Predictions of a model fitted to DFT

crystal, functional, interface energy [J/m^2]
Rh2Ge on α-Ga2O3(0001), ML-r²SCAN, 1.67
ScNiGa2 on top of AlGaAs2(001), ML-r²SCAN, 0.47
Nb2AlC on top of ZnSe(110), ML-r²SCAN, 0.21
TiCu on top of diamond(110), ML-r²SCAN, 2.37
TaPt2 on ZnS(110), ML-r²SCAN, 1.52
NiGe on top of BAs(001), ML-r²SCAN, 1.07
"Hf5Si3 on top of Si(111), with F segregation", ML-r²SCAN, -0.20
RhGa on top of ZnSe(001), ML-r²SCAN, 1.17